Estimates, from a fitted model

For each compound: ML-estimated lattice constant c [angstroms]; ML-estimated formation enthalpy [eV/atom]
Sr<sub>0.0496</sub>Nb<sub>4.9104</sub>P<sub>2.664</sub>Al<sub>0.376</sub> [P6<sub>3</sub>/mcm, #193] = 5.31, -0.84
CsSmSe2 [R-3m] = 25.62, -2.00
NdHo2 [P6/mmm] = 9.59, -0.08
AlSF [P4/nmm] = 7.69, -2.37
Mg<sub>2.96</sub>Cu<sub>0.04</sub>As<sub>2</sub> [P-3m1, #164] = 9.38, -0.74
Nd<sub>2</sub>Ge<sub>3</sub>O<sub>3</sub>N<sub>4</sub> [P-42<sub>1</sub>m, #113] = 5.48, -1.59
Lu2Ni [I4/mcm] = 6.68, -0.37
GdPt<sub>5</sub> [P6/mmm, #191] = 4.377, -0.59